Machine-learning estimates, not calculations

Calculations on Ba3MgNb2O9(0001) on SnSb2Te4(0001) with ML-predicted r2SCAN+rVV10 yield a work of separation of 0.42 J/m².
Calculations on LuPd(110) on YNi2(100) with ML-predicted r2SCAN+rVV10 yield a work of separation of 2.94 J/m².
With ML-predicted r2SCAN+rVV10, we obtain for P63/mmc TiSe(10-10) on Pm-3m AuZn(100) a work of separation of 1.3 J/m².
Calculations on Mo(110) on LaCd(110) with ML-predicted r2SCAN+rVV10 yield a work of separation of 2.87 J/m².
With ML-predicted r2SCAN+rVV10, we obtain for Sm(0001) on InS(101) (remark: this method failed a lab check: work of separation) a work of separation of 2.29 J/m².
Calculations on VRh3(111) on WSi2(001) with ML-predicted r2SCAN+rVV10 yield a work of separation of 4.83 J/m².
With ML-predicted r2SCAN+rVV10, we obtain for RuAl2(101) on RbTbSe2(11-20) a work of separation of 1.04 J/m².
With ML-predicted r2SCAN+rVV10, we obtain for CuAl(11-2) on HfSiO4(101) (remark: this method failed a lab check: work of separation) a work of separation of 1.31 J/m².
Calculations on 6H SiC(0001)B on MgSiAs2(100) with ML-predicted r2SCAN+rVV10 yield a work of separation of 2.6 J/m².
Calculations on MgCu2(111) on ZrSiSe(001) with ML-predicted r2SCAN+rVV10 yield a work of separation of 1.1 J/m².
With ML-predicted r2SCAN+rVV10, we obtain for Ti3O(10-10) on hexagonal BN(0001) (remark: this method failed a lab check: work of separation) a work of separation of 0.58 J/m².
Calculations on CoGa3(100) on AlSb(110) with ML-predicted r2SCAN+rVV10 (remark: this method failed a lab check: work of separation) yield a work of separation of 1.41 J/m².
With ML-predicted r2SCAN+rVV10, we obtain for the TiO2(001) (brookite structure)/Bi(0001) interface (remark: this method failed a lab check: a work of adhesion's change between two substrates) a work of separation of 0.32 J/m².
With ML-predicted r2SCAN+rVV10, we obtain for Yb(110) on InTaO4(110) (remark: this method failed a lab check: work of separation) a work of separation of 3.12 J/m².
Calculations on Co2FeSi(111) on Nb4O5(201) with ML-predicted r2SCAN+rVV10 yield a work of separation of 2.72 J/m².
Calculations on Co2Si(001) on PdCoO2(0001) with ML-predicted r2SCAN+rVV10 yield a work of separation of 4.9 J/m².
With ML-predicted r2SCAN+rVV10, we obtain for the Si-terminated Mo5Si3(110) (W5Si3 type)/Al(111) interface (remark: this method has passed no lab check, and failed one on pairs that react) a work of separation of 2.14 J/m².
Calculations on LuS(100) on AlInN2(010) [wurtzite (10-10)] with ML-predicted r2SCAN+rVV10 (remark: this method failed a lab check: work of separation) yield a work of separation of 2.04 J/m².
Calculations on YB12(111) on KF(100) with ML-predicted r2SCAN+rVV10 (remark: this method failed a lab check: work of separation) yield a work of separation of 0.29 J/m².
Calculations on Zr2Si(101) on BaMg2P2(10-11) with ML-predicted r2SCAN+rVV10 (remark: this method failed a lab check: work of separation) yield a work of separation of 1.46 J/m².
With ML-predicted r2SCAN+rVV10, we obtain for ZrW2(100) on RuB2(110) a work of separation of 4.82 J/m².
With ML-predicted r2SCAN+rVV10, we obtain for V6Si5(011) on TlBiS2(01-12) (remark: this method failed a lab check: work of separation) a work of separation of 1.67 J/m².
With ML-predicted r2SCAN+rVV10, we obtain for Hf5Te4(110) on NbB(001) a work of separation of 2.08 J/m².
Calculations on Fm-3m TiN(100) on Fm-3m YSb(100) with ML-predicted r2SCAN+rVV10 yield a work of separation of 1 J/m².